ML estimates for materials that may not exist (not simulated directly).

When ScBe2 (P6/mmm) is calculated with ML-r2SCAN, the electron-phonon resistivity at 300 K is 18 micro-ohm cm.
When MnNi2Rh (P4/mmm) is calculated with ML-PBEsol + SOC, the electron-phonon resistivity at 300 K is 10 micro-ohm cm.
When Co3CrN4 (I-42m) is calculated with ML-r2SCAN, the electron-phonon resistivity at 300 K is 36 micro-ohm cm.
We ran ML-r2SCAN on Ag3Ge2 (Cmcm) and found that its electron-phonon resistivity at 300 K is 20 micro-ohm cm.
We ran ML-r2SCAN on Ba2Fe9Si2 (Fd-3m) and found that its electron-phonon resistivity at 300 K is 90 micro-ohm cm.
We ran ML-r2SCAN on ThSn12 (Fm-3m) and found that its electron-phonon resistivity at 300 K is 46 micro-ohm cm.
When Cr2NH (R-3m) is calculated with ML-PBEsol, the electron-phonon resistivity at 300 K is 41 micro-ohm cm.
We ran ML-r2SCAN on BaZn2Al9 (P6/mmm) and found that its electron-phonon resistivity at 300 K is 14 micro-ohm cm.
We ran ML-PBEsol on CaFeNiAs2 (I-4m2) and found that its electron-phonon resistivity at 300 K is 75 micro-ohm cm.
When AcGaN (P4/nmm) is calculated with ML-r2SCAN, the electron-phonon resistivity at 300 K is 38 micro-ohm cm.
When ErZrGa15C12O4 (P21) is calculated with ML-r2SCAN, the electron-phonon resistivity at 300 K is 49 micro-ohm cm.
When AuPdIn (P-62m) is calculated with ML-r2SCAN, the electron-phonon resistivity at 300 K is 10 micro-ohm cm.
When Sn4RhGa3 (Pmm2) is calculated with ML-r2SCAN, the electron-phonon resistivity at 300 K is 37 micro-ohm cm.
We ran ML-r2SCAN on V3Bi (Pm-3n) and found that its electron-phonon resistivity at 300 K is 122 micro-ohm cm.
We ran ML-PBEsol on L21 Ru2CrSn and found that its electron-phonon resistivity at 300 K is 59 micro-ohm cm.
When CrPd5Cu2 (Pbam) is calculated with ML-r2SCAN, the electron-phonon resistivity at 300 K is 19 micro-ohm cm.
We ran ML-r2SCAN on Ag3Ga4 (C2/m) and found that its electron-phonon resistivity at 300 K is 16 micro-ohm cm.
When NaRhSn (P4/nmm) is calculated with ML-PBEsol, the electron-phonon resistivity at 300 K is 28 micro-ohm cm.
We ran ML-r2SCAN on YAl3C3 (R-3m) and found that its electron-phonon resistivity at 300 K is 69 micro-ohm cm.
We ran ML-r2SCAN on Sr3LaIn3Sn9 (P63/mmc) and found that its electron-phonon resistivity at 300 K is 79 micro-ohm cm.
We ran ML-r2SCAN on GdTi3PdRh6 (Cmmm) and found that its electron-phonon resistivity at 300 K is 29 micro-ohm cm.
We ran ML-PBEsol + SOC on Zn5Cu4Ir6 (Immm) and found that its electron-phonon resistivity at 300 K is 24 micro-ohm cm.
We ran ML-r2SCAN on Ba3Ge2N2 (P21/m) and found that its electron-phonon resistivity at 300 K is 64 micro-ohm cm.
When Ca2Pd6Al (Fm-3m) is calculated with ML-r2SCAN, the electron-phonon resistivity at 300 K is 7 micro-ohm cm.
When Ca2GaGe (Amm2) is calculated with ML-r2SCAN, the electron-phonon resistivity at 300 K is 58 micro-ohm cm.
When Tb5Tl3 (I4/mcm) is calculated with ML-PBEsol, the electron-phonon resistivity at 300 K is 141 micro-ohm cm.
We ran ML-r2SCAN on ScRu2Si2 (Fddd) and found that its electron-phonon resistivity at 300 K is 65 micro-ohm cm.
When Y5Bi4 (I4/m) is calculated with ML-PBEsol, the electron-phonon resistivity at 300 K is 83 micro-ohm cm.
When La4RhPS2 (P2/m) is calculated with ML-r2SCAN, the electron-phonon resistivity at 300 K is 91 micro-ohm cm.
When TlInTe (P21/c) is calculated with ML-r2SCAN, the electron-phonon resistivity at 300 K is 93 micro-ohm cm.
When GaGe14As (F-43m) is calculated with ML-r2SCAN, the electron-phonon resistivity at 300 K is 40 micro-ohm cm.
When La2TaNbSi2 (P-4m2) is calculated with ML-PBEsol, the electron-phonon resistivity at 300 K is 46 micro-ohm cm.